Estimated by a model fitted to DFT

Bi₂Ru₂O₇(111)/Sb(0001) interface | ML-estimated r2SCAN+rVV10 | work of separation per unit area: 0.8 J m⁻²
cubic TaN(100)/AlF₃(01-12) interface | ML-estimated r2SCAN+rVV10 (remark: this method failed a lab check: work of separation) | work of separation per unit area: 0.7 J m⁻²
CoF₂(100)/SrTa₂O₆(100) interface | ML-estimated r2SCAN+rVV10 | work of separation per unit area: 1.2 J m⁻²
Nb₃Sn(110)/As₂Se₃(010) interface | ML-estimated r2SCAN+rVV10 (remark: this method failed a lab check: work of separation) | work of separation per unit area: 3.3 J m⁻²
Ti₂AlN(0001)/MgTiO₃(0001) interface | ML-estimated r2SCAN+rVV10 (remark: this method failed a lab check: work of separation) | work of separation per unit area: 2.9 J m⁻²
Pnma Ni3B(001) on Pnma Cr3C(010) | ML-estimated r2SCAN+rVV10 | work of separation per unit area: 5.6 J m⁻²
Ta(100)/ZrSi₂(001) interface | ML-estimated r2SCAN+rVV10 | work of separation per unit area: 3.9 J m⁻²
baddeleyite-type HfO₂(001) covered by Li(110) | ML-estimated r2SCAN+rVV10 (remark: this method failed a lab check: a work of adhesion's change between two substrates) | interface separation energy: 1.5 J m⁻²
PdCu₃(100)/cubic C(111) interface | ML-estimated r2SCAN+rVV10 (remark: this method failed a lab check: work of separation) | work of separation per unit area: 3.8 J m⁻²
SrGeTeO₆(0001)/Fe₂O₃(0001) interface | ML-estimated r2SCAN+rVV10 | work of separation per unit area: 1.3 J m⁻²
Fm-3m LaSb(100) on C2 Ni5Ge3(100) | ML-estimated r2SCAN+rVV10 | work of separation per unit area: 2.2 J m⁻²